ML-r2SCAN with HSE06 band edges predicts that Li on Mg's site in MgBeS2 (I-42d) (remark: further charges may be stable) has a transition level above valence band (0/-1) of 1.06 eV. ML-r2SCAN+rVV10 with HSE06 band edges gives Bi(0001) on Y2SiO5(001) (X2 oxyorthosilicate structure) an electron barrier of 3.65 eV. ML-r2SCAN gives GaFeCa4O7 (P63/mmc) a mean linear thermal expansion at 300 K of 11.1 ppm/K. ML-r2SCAN with HSE06's shift gives amorphous Ti0.84Bi0.16Ox (remark: a learned potential made the glass; this method failed a lab check) an estimated Tauc gap of 3.78 eV. ML-r2SCAN predicts that the crystalline TaZrC2/amorphous SiO2 interface (remark: a learned potential made the glass; this method failed a lab check) has an effective work function of 3.81 eV. ML-HSE06+SOC gives the CdSSe (81.25% Se)–AlAsP (12.5% P) heterointerface, coherently strained to (001)-oriented GaAs0.5Sb0.5 (remark: this method failed a lab check) an electron barrier from the first layer into the second of 0.75 eV. ML-r2SCAN predicts that AlY3N4 (R-3m) has a static dielectric constant of 47.6. ML-r2SCAN+D3 predicts that amorphous Ge21Si11Te68 (remark: a learned potential made the glass) has a formation energy of 0.05 eV/atom. ML-r2SCAN predicts that SnZnF4 (C2) has an electron effective mass of 0.89 electron masses. ML-HSE06 gives Al2EuAs2O7 (Cmc21) an estimated band gap of 2.35 eV. ML-r2SCAN predicts that RhCs2FrBr4F2 (P21) (remark: without LO-TO splitting) has a highest zone-center phonon of 438 cm⁻¹. ML-r2SCAN+rVV10 predicts that a (10-2) slab of HgCrHfRb2Se5 (Pc) has a surface energy of 0.36 J/m².